ML estimates (not calculations).

(010)-oriented plumbic oxide surface (#62) by ML-r2SCAN+rVV10 => vacuum work function 6.87 eV
(110)-oriented Mg₄Fe₂Ga₃ surface (#139) by ML-r²SCAN => vacuum work function 3.89 eV
(101̄4)-oriented La₆BiO₁₂ surface (#148) by ML-r²SCAN => vacuum work function 5.22 eV
YbNiPt2 (Cmcm), (110) surface by ML-r²SCAN => vacuum work function 3.70 eV
(0001)-oriented Mo₅Ge₃N surface (#193) by ML-r²SCAN => vacuum work function 4.12 eV
(010)-oriented UFe₂Al₁₀ surface (#63) by ML-r²SCAN => vacuum work function 4.32 eV
(0001)-oriented Y₂ZnIn₃ surface (#194) by ML-r²SCAN => vacuum work function 3.33 eV
(112)-oriented Ca₂PdAg₂ surface (#71) by ML-r²SCAN => vacuum work function 3.21 eV
(112)-oriented MnZr₃ surface (#129) by ML-r²SCAN => vacuum work function 3.54 eV
(311)-oriented PrCo₂Al surface (#51) by ML-r²SCAN => vacuum work function 3.52 eV
(202̄1)-oriented YAu₂Ga surface (#194) by ML-r²SCAN => vacuum work function 3.84 eV
(113)-oriented HfVOs₄Al₂ surface (#123) by ML-r²SCAN => vacuum work function 4.47 eV
IrCu (C2/m), (31-2) surface by ML-r²SCAN => vacuum work function 5.20 eV
(110)-oriented Ta₆V₅Co surface (#71) by ML-r²SCAN => vacuum work function 4.06 eV
(112̄0)-oriented Sc₃Co₈Cu surface (#160) by ML-r²SCAN => vacuum work function 3.91 eV
(110)-oriented TaAgAl₂ surface (#119) by ML-r²SCAN => vacuum work function 4.33 eV
(112̄0)-oriented copper(I) antimonide surface (#194) by ML-r2SCAN+rVV10 => vacuum work function 4.59 eV
(211)-oriented Co₄AlGe surface (#124) by ML-r²SCAN => vacuum work function 4.60 eV
(112̄0)-oriented ScAlSi surface (#189) by ML-r²SCAN => vacuum work function 4.02 eV
(011̄8)-oriented MgHf₃N₄ surface (#166) by ML-r²SCAN => vacuum work function 2.05 eV
(101̄0)-oriented CuAg₂P surface (#185) by ML-r²SCAN => vacuum work function 4.57 eV
(113)-oriented ScPt₉Sn₂ surface (#123) by ML-r²SCAN => vacuum work function 4.93 eV
(0001)-oriented Hf₂Si₃ surface (#166) by ML-r2SCAN+rVV10 => vacuum work function 4.91 eV
(0001)-oriented Ba₂PtZn surface (#194) by ML-r2SCAN+rVV10 => vacuum work function 2.59 eV
(101̄4)-oriented Th₂GeAs surface (#166) by ML-r²SCAN => vacuum work function 3.33 eV
(106)-oriented Ba₂RhPtBi₄ surface (#38) by ML-r2SCAN+rVV10 => vacuum work function 3.62 eV
(001)-oriented GdReIr surface (#63) by ML-r²SCAN => vacuum work function 3.46 eV
(110)-oriented Sc₃Co₂ surface (#58) by ML-r²SCAN => vacuum work function 3.19 eV
(110)-oriented Nd₂Nb₃Si₄ surface (#14) by ML-r²SCAN => vacuum work function 2.64 eV
(111)-oriented AgLa₃ surface (#221) by ML-PBEsol => vacuum work function 3.12 eV
(001)-oriented TiCoNiPt surface (#47) by ML-r²SCAN => vacuum work function 4.61 eV
(100)-oriented LiPb₂OsO₆ surface (#87) by ML-r²SCAN => vacuum work function 5.16 eV